ML estimates for real and hypothetical materials (not calculations)

With ML-r2SCAN+rVV10, we obtain for pyrochlore La₂Sn₂O₇(100) covered by trigonal HfS₂(0001) (remark: this method failed a lab check) a W_sep of 0.55 J/m^2.

With ML-r2SCAN+rVV10, we obtain for cubic InSb(100) covered by trigonal SnS₂(0001) (remark: this method failed a lab check) a W_sep of 0.28 J/m^2.

With ML-r2SCAN+rVV10, we obtain for orthorhombic SrCaGe(001) covered by cubic AlP(110) (remark: this method failed a lab check) a W_sep of 1.16 J/m^2.

With ML-r2SCAN+rVV10, we obtain for Fm-3m InTe(100) on P-6m2 NbN(10-10), fit 3 (remark: this method failed a lab check) a W_sep of 0.72 J/m^2.